Within ML-r2SCAN, AlCu$_2$Y$_2$ [No. 71] is found to have a ħω_p of 3.9 eV. Within ML-r2SCAN, PtFeSb$_2$ [No. 164] is found to have a ħω_p of 4.5 eV. Within ML-r2SCAN, Pd$_2$Er$_4$O [No. 11] is found to have a ħω_p of 2.3 eV. In$_3$Ti$_9$C$_2$ [No. 164] was studied in ML-r2SCAN, where its ħω_p equals 1.8 eV.